an ML model of the study of adsorption in HSE06 (starting from r²SCAN's structures) predicts that the (310) surface of Ba6Al2O9 [I4/m] has an adsorption energy of CO by HSE06 of -0.84 eV. ML-r2SCAN meta-GGA predicts that the (310) surface plane of cubic Sr4CaNb3O12 [Im-3m] has an adsorption energy of H by r2SCAN of -0.73 eV. ML-RPBE predicts that the (210) surface plane of monoclinic MnFe3Pt2 [Pm] has an adsorption energy of O by RPBE of -0.56 eV. ML-RPBE gives the (011) surface of Pd3CoTe8 [Pmma] an adsorption energy of S by RPBE of 0.52 eV. an ML model of the study of adsorption in HSE06 (starting from r²SCAN's structures) gives the (001) surface plane of tetragonal CaSiSb2 [I-42d] an adsorption energy of OH by HSE06 of -0.81 eV. an ML model of the study of adsorption in HSE06+D4 (starting from r²SCAN's structures) predicts that the (010) surface plane of monoclinic Pd7As2Se2 [C2/m] has an adsorption energy of F by HSE06+D4 of 0.53 eV. ML-RPBE predicts that the (041) surface of Zr3LaN [Cmcm] has an adsorption energy of H by RPBE of -1.08 eV. ML-RPBE gives the (11-1) surface plane of triclinic YEr2Mn2ZnB12 [P1] an adsorption energy of CO by RPBE of -1.61 eV. ML-r2SCAN meta-GGA predicts that the (20-1) surface plane of monoclinic In4SnO8 [C2/m] has an adsorption energy of F by r2SCAN of 1.14 eV. ML-RPBE gives the (110) surface plane of cubic Fe3Nb [Fm-3m] an adsorption energy of H by RPBE of -0.64 eV. an ML model of the study of adsorption in HSE06+D4 (starting from r²SCAN's structures) predicts that the (114) surface plane of orthorhombic Ba2SnSb2 [Immm] has an adsorption energy of H by HSE06+D4 of 0.04 eV. ML-RPBE gives the (001) surface plane of monoclinic SrZnIn [C2/m] an adsorption energy of CO by RPBE of -0.51 eV. ML-RPBE gives the (100) surface plane of cubic ZnPd3 [Pm-3m] an adsorption energy of Cl by RPBE of -0.60 eV. ML-RPBE gives the (10-10) surface plane of Zr2InN MAX phase an adsorption energy of H by RPBE of -0.55 eV. an ML model of the study of adsorption in HSE06 (starting from r²SCAN's structures) predicts that the (001) surface plane of tetragonal La2SnO [P4/nmm] has an adsorption energy of CO by HSE06 of -0.56 eV. an ML model of the study of adsorption in HSE06+D4 (starting from r²SCAN+rVV10's structures) gives the (001) surface plane of triclinic Rb2NiOs29S4 [P1] an adsorption energy of O by HSE06+D4 of 1.21 eV.